Machine-learning estimates, not calculations

We ran estimated HSE06 on the first-neighbour pair formed by Sr at a site normally held by Hf and As occupying one O site in monoclinic HfO2 and found that its stabilization energy of the pair in As_O(0) + Sr_Hf(-2) → As_O–Sr_Hf(-2) is 0.47 eV.
When a nearest-neighbor pair of substitutional tellurium on the oxygen sublattice and hafnium substituting for gallium in β-Ga2O3 is calculated with estimated HSE06, the binding energy for E_F pinned at mid-gap is -0.25 eV.